Calculated results with some random noise added

formula  space group  case  functional  remark  result
TiC  Fm-3m  migration of interstitial F, rock-salt  approximate r2SCAN  -  diffusion barrier (in all three dimensions) 4.29 eV
HfZrO4  Pc  Al on Hf's site next to Si on Hf's site, an ordered alloy  approximate HSE06  -  binding energy (positive if they attract) (between neutral defects) 0.99 eV
α-SnO  P4/nmm  In in place of one Sn atom paired with a K_Sn substitution  approximate HSE06  -  association energy for In_Sn(-1) + K_Sn(-1) → In_Sn–K_Sn(-2) 0.49 eV
β-Ga2O3  -  N-on-O substitution immediately neighbouring substitutional Hf on the Ga site  approximate HSE06  -  +3/+2 level relative to the VBM 0.77 eV
crystalline InGaZnO4, with Ga and Zn ordered in rows  -  Sn_In-F_i pair  approximate HSE06  Sn_In–F_i(0) is lower with its parts further apart; Sn_In–F_i can rearrange into a lower defect; F_i can rearrange into a lower defect  binding energy associated with Sn_In(+1) + F_i(-1) → Sn_In–F_i(0) 0.12 eV
c-In2O3  -  Mo_In-V_In pair  approximate HSE06  the host may rearrange around Mo_In–v_In(+3); v_In(+2) can rearrange into a lower defect; the host may rearrange around v_In(+2)  binding energy (positive if they attract) (Fermi level at the host's own trapped hole's level) 0.33 eV
cubic diamond (C)  -  C vacancy  approximate HSE06  -  transition level above valence band (0/-1) 1.83 eV
baddeleyite-type HfO2  -  one W atom in place of a host Hf atom paired with La on the Hf sublattice at nearest-neighbour distance  approximate HSE06  -  binding energy of the 0 complex 0.61 eV
4H-SiC  -  nearest-neighbor pair of C substituting for Si and substitutional B on the Si sublattice  approximate HSE06  -  ε(+1/0) − E_V 0.26 eV
cubic BN  -  substitutional S on the N sublattice next to a S_N substitution  approximate HSE06  -  transition level above valence band (+2/0) 5.2 eV
zinc-blende GaAs  F-43m  Mg on Ga's site next to O on As's site  approximate HSE06  -  energy released by the reaction Mg_Ga(-1) + O_As(+1) → Mg_Ga–O_As(0) 1.47 eV
zinc-blende CdTe  -  As replacing a Te atom next to a Cl atom occupying a Te site  approximate HSE06  the host may rearrange around As_Te–Cl_Te(+2)  ε(+2/0) − E_V -0.12 eV